Calculated results with some random noise added

{"formula": "monoclinic HfO2", "case": "aluminum–strontium defect pair (Al_Hf–Sr_Hf)", "xc": "approximate HSE06", "remark": "the host may rearrange around Al_Hf–Sr_Hf(0); the host may rearrange around Sr_Hf(0)", "complex binding energy (neutral pair from neutral constituents, positive if bound) [eV]": 1.76}